Estimates, from a fitted model

# ML-estimated forbidden gap [eV]; ML-estimated thermal conductivity [W/(m K)]; ML-estimated shear modulus [GPa]; ML-estimated atomic volume Ω [Å³]
Y3.96Sc0.04GaAsS9, 2.21 1.09 31.8 21
Ba(AuO)2, 2.83 1.36 18.5 19.0
GeO3P2S3, 3.92 3.03 10.3 21
Pb0.62Ag0.38Se, 0.36 0.51 19.4 26
KNb0.9Ta0.1O3, 3.21 3.89 63 13.2
GdAl2.96Ga0.04B4O12, 7.10 7.0 89 9.0
Li2Al2SnSe6, 2.48 1.72 16.1 25
As6Ba6SiZn, 1.02 0.78 21.8 32